Estimates from a network trained on simulations for materials that may not exist (not calculations).

compound  theory  remark  formation energy [eV atom⁻¹]
amorphous C36Si36H28 at 2.383 g/cm³  ML-r²SCAN+rVV10  a learned potential made the glass  0.04